Machine-learning estimates, not calculations

ML-estimated r²SCAN+rVV10 predicts that SrAg5(0001) (P6/mmm) on a ThN(111) (Fm-3m) substrate has a work of separation of 2.41 J/m².
ML-estimated r²SCAN+rVV10 predicts that NaHoS2(0001) (R-3m) on a CaMg2Sb2(0001) (P-3m1) substrate has a work of separation of 0.67 J/m².
ML-estimated r²SCAN+rVV10 gives VRh3(100) (Pm-3m) on an YSi(010) (Cmcm) substrate a work of separation of 3.28 J/m².
ML-estimated r²SCAN+rVV10 gives CuAu(110) (P4/mmm) on a Zr5Ge3(0001) (P63/mcm) substrate a work of separation of 3.28 J/m².
ML-estimated r²SCAN+rVV10 predicts that MgGeAs2(001) (I-42d) on a Cu2ZnGeTe4(001) (I-4) substrate has a work of separation of 1.19 J/m².
ML-estimated r²SCAN+rVV10 gives ZnSe(111)B (F-43m) on a Bi2Te3(0001) (R-3m) substrate a work of separation of 0.41 J/m².
ML-estimated r²SCAN+rVV10 gives P63/mmc Nb2AlC(0001) on Fd-3m LuIr2(111) a work of separation of 5.91 J/m².
ML-estimated r²SCAN+rVV10 predicts that NbB2(10-11) (P6/mmm) on a NiAs(10-11) (P63/mmc) substrate has a work of separation of 2.54 J/m².
ML-estimated r²SCAN+rVV10 gives YGa2(11-20) (P6/mmm) on a TiSi2(001) (Fddd) substrate a work of separation of 2.56 J/m².
ML-estimated r²SCAN+rVV10 predicts that ScPt(110) (Pm-3m) on a LaBi(100) (Fm-3m) substrate has a work of separation of 1.62 J/m².
ML-estimated r²SCAN+rVV10 predicts that BaTiO3(110) (P4mm) on a SrZrO3(100) (Pm-3m) substrate has a work of separation of 1.58 J/m².
ML-estimated r²SCAN+rVV10 predicts that Ru7B3(0001) (P63mc) on a Bi2Te2S(0001) (R-3m) substrate (remark: this method failed a lab check: work of separation) has a work of separation of 2.02 J/m².
ML-estimated r²SCAN+rVV10 gives Cs(100) (Im-3m) on a Ta2AlC(0001) (P63/mmc) substrate a work of separation of 0.85 J/m².
ML-estimated r²SCAN+rVV10 gives BeTe(100) (F-43m) on an InGaSb2(001) (P-4m2) [zincblende (100)] substrate a work of separation of 0.84 J/m².
ML-estimated r²SCAN+rVV10 gives CsPbF3(100) (Pm-3m) on a MgIn2S4(100) (Fd-3m) substrate a work of separation of 0.51 J/m².
ML-estimated r²SCAN+rVV10 gives Zr5Si3(10-10) (P63/mcm) on a MgGeN2(010) (Pna21) substrate (remark: this method failed a lab check: work of separation) a work of separation of 2.98 J/m².